These calculated values have been blurred a little, so none is exact

At the approximate HSE06 level, the first-neighbour pair formed by Sn occupying one Si site and Te substituting for Si in silicon shows a binding energy (positive if they attract) (Sn_Si(0) + Te_Si(+1) → Sn_Si–Te_Si(+1)) of 0.21 eV.